Estimated by a model fitted to DFT

compound, functional, remark, work of separation W_sep [J/m^2]
Pm-3m CoAl(100) on F-43m InP(100), estimated r²SCAN+rVV10, this method failed a lab check: work of separation, 4.24
film of Zn(0001) on PbO(100), estimated r²SCAN+rVV10, this method failed a lab check: work of separation, 0.41
film of Sn(110) on ZrGeTe4(010), estimated r²SCAN+rVV10, this method failed a lab check: work of separation, 0.32
P63/mmc Pt2Si3(10-10) on Cmcm LaRh(010), estimated r²SCAN+rVV10, -, 2.83
film of Al(100) on MoSi2(001), estimated r²SCAN+rVV10, -, 2.38
P63/mmc Nb2GaC(0001) on F-43m ZnS(110), estimated r²SCAN+rVV10, this method failed a lab check: work of separation, 2.84
film of ThP(100) on UO3(100), estimated r²SCAN+rVV10, this method failed a lab check: work of separation, 2.15
film of YPd3(111) on Pt3Ge(101), estimated r²SCAN+rVV10, -, 3.48
film of tetragonal MoO2(101) on KInTe2(211), estimated r²SCAN+rVV10, this method failed a lab check: work of separation, 0.86
film of ZrAl3(001) on cubic ZnS(100), estimated r²SCAN+rVV10, this method failed a lab check: work of separation, 1.77
film of TaS2(0001) on ZrIr3(111), estimated r²SCAN+rVV10, -, 2.58
P-4m2 Ga2AsP(001) [zincblende (100)] on I-42m Cu2CdGeSe4(001), estimated r²SCAN+rVV10, -, 1.56
film of Ca2Ta2O7(110) on CsAu(110), estimated r²SCAN+rVV10, -, 0.52
CuZn(110)–anti-CdI2-type Nb2C(0001) interface, estimated r²SCAN+rVV10, "this method has passed no lab check, and failed one on pairs that react", 3.95
film of SrPd2(100) on CaGa2As2(10-14), estimated r²SCAN+rVV10, this method failed a lab check: work of separation, 1.56
P-6m2 ZrTe(10-10) on Im-3m Li(100), estimated r²SCAN+rVV10, -, 1.14
film of Nb3Au(100) on K3OI(110), estimated r²SCAN+rVV10, this method failed a lab check: work of separation, 0.52
film of Ti3AlC(111) on V(110), estimated r²SCAN+rVV10, -, 5.31
film of ZrOS(110) on KO(110), estimated r²SCAN+rVV10, -, 0.94
film of Mo3Ge(100) on MgS(100), estimated r²SCAN+rVV10, this method failed a lab check: work of separation, 1.15
film of Rh(100) on t-ZrO2(100), estimated r²SCAN+rVV10, this method failed a lab check: work of separation, 1.78
film of TiTc(110) on TaAs(103), estimated r²SCAN+rVV10, -, 3.74
film of Ir(100) on Ti2N(110), estimated r²SCAN+rVV10, -, 6.1
film of MgB4(101) on Na3OCl(100), estimated r²SCAN+rVV10, -, 2.04